Every entry in this file is a machine-learned estimate of what the listed functional would return, not a calculated or measured result. Some random noise has been added.

The ML-r2SCAN+rVV10 number for the relaxed work of adhesion of the Pt(001)/α-cristobalite-type SiO2(101) stack with H at 4.1 atoms per nm² between the layers (remark: this method failed a lab check: a work of adhesion's change between two substrates) is about 0.4 J/m².
As for Pd(111)/α-cristobalite-type SiO2(101) with 0.75 ML of Zr between film and substrate (remark: this method failed a lab check: a work of adhesion's change between two substrates), the interfacial work of separation with ML-r2SCAN+rVV10 comes out at 1.4 J/m2.
Based on ML-r2SCAN, the relaxed separation energy per unit area for the Ti(0001)-on-rutile-type SnO2(110) interface carrying 9.3 Cr atoms per square nanometre (remark: not checked against measurements) is estimated at about 5.15 J/m².
For the Cu(111)/IrO2(101) (rutile structure) interface with 8.2e14 atoms/cm² of Cl (remark: this method has passed no lab check, and failed one on pairs that react), we find the ML-r2SCAN+rVV10 relaxed adhesion energy (work per area to split the interface, minimized over which surface keeps the impurity) to be 0.64 J/m².
Property: work of separation (relaxed separated slabs minus the joined interface, per unit area, with the impurity on its preferred side); system: the Ag(111)/Ta-ended aluminium diboride-type TaB2(0001) boundary decorated with Cl at 1 monolayer coverage (remark: this method has passed no lab check, and failed one on pairs that react); ML-r2SCAN+rVV10 value: 0.5 J/m².
Turning to Co(0001) deposited over N at a dose of 4.2e14 cm^-2 on Ti-ended Mn5Si3-type Ti5Si3(0001) (remark: not checked against measurements), the ML-r2SCAN relaxed separation work (lower of the values for leaving the impurity on the film or on the substrate) amounts to 3.40 J/m².
Q: What is the ML-r2SCAN+rVV10 relaxed interfacial work of separation for an interface holding Mn at 12.3 atoms per nm² between Cr(110) and HfO2(111) (baddeleyite structure) (remark: this method failed a lab check: a work of adhesion's change between two substrates)? A: 1.81 J/m².
Property: separation energy per unit area (after relaxation, impurity kept on the side that minimizes the energy); system: Sn(100) bonded to Li2O(111) (antifluorite structure) with O at 1.25 monolayer coverage in between (remark: this method failed a lab check: a work of adhesion's change between two substrates); ML-r2SCAN+rVV10 value: about 0.43 J/m².
